Surrogate-model predictions for materials that may not exist (not simulated directly):

With ML-DFT (r2SCAN), we obtain for tetragonal MgTi₄Co₅ in P4/mmm a solar absorptance at zero transmittance of 48 %. With ML-DFT (r2SCAN), we obtain for orthorhombic Mn₃Sn₂GeIr₁₈ in Pmm2 a solar absorptance at zero transmittance of 34 %. Calculations on orthorhombic CuIrAl₄ in Cmcm with ML-DFT (r2SCAN) yield a solar absorptance at zero transmittance of 37 %. Calculations on tetragonal KGd₂H₂S₂ in I4̄m2 with ML-r²SCAN+rVV10 yield a solar absorptance at zero transmittance of 78 %. With ML-DFT (r2SCAN), we obtain for monoclinic Ti₂AuPt₆ in C2/m a solar absorptance at zero transmittance of 38 %. Calculations on orthorhombic HfPdP in Pnma with ML-DFT (r2SCAN) yield a solar absorptance at zero transmittance of 51 %. With ML-DFT (r2SCAN), we obtain for orthorhombic Ti₂ZnGe₃ in Cmmm a solar absorptance at zero transmittance of 44 %. Calculations on monoclinic Pt₅Zr in C2/m with ML-DFT (r2SCAN) yield a solar absorptance at zero transmittance of 37 %. With ML-DFT (r2SCAN), we obtain for cubic SrLaAl₄ in F4̄3m a solar absorptance at zero transmittance of 36 %. Calculations on orthorhombic ZnPd₂As in Immm with ML-DFT (r2SCAN) yield a solar absorptance at zero transmittance of 39 %. Calculations on tetragonal SrRhZnP in P4̄m2 with ML-r²SCAN+rVV10 yield a solar absorptance at zero transmittance of 43 %. Calculations on rhombohedral Ba₂Pd₆ZnAs in R3̄m with ML-DFT (r2SCAN) yield a solar absorptance at zero transmittance of 49 %. With ML-DFT (r2SCAN), we obtain for tetragonal Zr₂TaFe₄MoO₁₆ in I4̄m2 a solar absorptance at zero transmittance of 77 %. Calculations on tetragonal SrRe₂Ga₂B in P4/mmm with ML-DFT (r2SCAN) yield a solar absorptance at zero transmittance of 52 %. Calculations on YbGd4Si7Pb in P-421m with ML-DFT (r2SCAN) yield a solar absorptance at zero transmittance of 46 %. Calculations on Ca4YbZrBe2Pt in P-62m with ML-DFT (r2SCAN) yield a solar absorptance at zero transmittance of 38 %. With ML-DFT (r2SCAN), we obtain for hexagonal Sc₃Ge₂Te in P6₃/mmc a solar absorptance at zero transmittance of 54 %. Calculations on tetragonal MgIrRh in I4/mmm with ML-DFT (r2SCAN) yield a solar absorptance at zero transmittance of 34 %. With ML-DFT (r2SCAN), we obtain for orthorhombic Au₂Zn₅Ta in Pbam a solar absorptance at zero transmittance of 38 %. Calculations on YCuAl in Pnma with ML-DFT (r2SCAN) yield a solar absorptance at zero transmittance of 41 %. Calculations on orthorhombic Sc₂TiPt₂Mg in Ibam with ML-DFT (r2SCAN) yield a solar absorptance at zero transmittance of 45 %. With ML-DFT (r2SCAN), we obtain for orthorhombic La₈In₅Ru₂Au in Pmc2₁ a solar absorptance at zero transmittance of 43 %. With ML-DFT (r2SCAN), we obtain for orthorhombic NdAgPt₂Pb in Imm2 a solar absorptance at zero transmittance of 42 %. With ML-DFT (r2SCAN), we obtain for tetragonal V₅Mo₂Al in I4/mmm a solar absorptance at zero transmittance of 36 %.